Rough figures, taken from calculations and perturbed at random.

According to approximate r²SCAN, the association energy for Ta_{Mo}¹⁻ + Hᵢ⁰ ⇌ (Ta_{Mo}–Hᵢ)¹⁻ (> 0 is attractive) for Ta on Mo's site next to interstitial H in 2H-MoS2 (P63/mmc) equals 0.32 eV.
The association energy for S_{O}⁴⁺ + Oᵢ⁰ ⇌ (S_{O}–Oᵢ)⁴⁺ (> 0 is attractive) that approximate HSE assigns to a nearest-neighbor S_{O}–Oᵢ pair in monoclinic HfO₂ (P2₁/c) (remark: S_O–O_i(+4) has rearranged away from the named sites) is 3.20 eV.
This section concerns a nearest-neighbor C_{O}–Sr_{Hf} pair in ferroelectric orthorhombic HfO₂ (remark: C_O–Sr_Hf(+4) has rearranged away from the named sites; C_O–Sr_Hf(+4) may not be converged; the host may rearrange around C_O(+6); C_O(+6) may not be converged), whose association energy for C_{O}⁶⁺ + Sr_{Hf}²⁻ ⇌ (C_{O}–Sr_{Hf})⁴⁺ (> 0 is attractive) in approximate PBE0 is 2.45 eV.
If approximate HSE is used for a nearest-neighbor S_{Si}–Zn_{Si} pair in Si, the resulting association energy for S_{Si}²⁺ + Zn_{Si}¹⁻ ⇌ (S_{Si}–Zn_{Si})¹⁺ (> 0 is attractive) is about 1.92 eV.
Approximate HSE | a nearest-neighbor Ge_{Al}–V_{Al} pair in sapphire (Al₂O₃) (remark: Ge_Al–v_Al(+2) can rearrange into a lower defect; the host may rearrange around Ge_Al–v_Al(+2); Ge_Al–v_Al can rearrange into a lower defect; the host may rearrange around v_Al(+1); v_Al can rearrange into a lower defect) | association energy for Ge_{Al}¹⁺ + V_{Al}¹⁺ ⇌ (Ge_{Al}–V_{Al})²⁺ (> 0 is attractive) | 0.0 eV
If approximate HSE is used for Li on Al's site next to a vacancy of N in wurtzite AlN (P63mc), the resulting association energy for Li_{Al}¹⁻ + V_{N}¹⁺ ⇌ (Li_{Al}–V_{N})⁰ (> 0 is attractive) is about 2.3 eV.
The approximate HSE prediction for the association energy for Al_{Sc}⁰ + N_{O}¹⁻ ⇌ (Al_{Sc}–N_{O})¹⁻ (> 0 is attractive) of a nearest-neighbor Al_{Sc}–N_{O} pair in bixbyite Sc₂O₃ is -0.03 eV.
This section concerns Ge on Si's site next to a vacancy of Si in beta-Si3N4 (P63/m) (remark: Ge_Si–v_Si(-4) may not be converged; Ge_Si–v_Si can rearrange into a lower defect; v_Si(-4) may not be converged; v_Si can rearrange into a lower defect), whose association energy for Fermi level at the conduction band minimum (> 0 is attractive) in approximate HSE is -2.01 eV.
Question: For Sr on Hf's site next to Ti on Hf's site in HfO2 (Pca21), what is the association energy for Sr_{Hf}²⁻ + Ti_{Hf}²⁻ ⇌ (Sr_{Hf}–Ti_{Hf})⁴⁻ (> 0 is attractive) in approximate r²SCAN? Answer: about -0.19 eV.
For a nearest-neighbor Hᵢ–Nᵢ pair in monoclinic HfO₂ (remark: the host may rearrange around H_i–N_i(-4); H_i–N_i(-4) may not be converged; H_i–N_i can rearrange into a lower defect; N_i(-3) can rearrange into a lower defect; the host may rearrange around N_i(-3); N_i can rearrange into a lower defect), approximate r²SCAN gives the association energy for Hᵢ¹⁻ + Nᵢ³⁻ ⇌ (Hᵢ–Nᵢ)⁴⁻ (> 0 is attractive) as -0.3 eV.
Q: What is the approximate r²SCAN association energy for Si_{Al}¹⁺ + Ti_{Al}¹⁻ ⇌ (Si_{Al}–Ti_{Al})⁰ (> 0 is attractive) for a nearest-neighbor Si_{Al}–Ti_{Al} pair in alpha-Al₂O₃ (R-3c)? A: about 1.2 eV.
With approximate HSE, the association energy for Nb_{Mo}¹⁻ + P_{S}¹⁻ ⇌ (Nb_{Mo}–P_{S})²⁻ (> 0 is attractive) for a nearest-neighbor Nb_{Mo}–P_{S} pair in 2H-MoS₂ is -0.97 eV.
The approximate HSE functional places the association energy for Fermi level at the conduction band minimum (> 0 is attractive) for Pt on Si's site next to Te on Si's site in diamond cubic Si (Fd-3m) at about 1.4 eV.
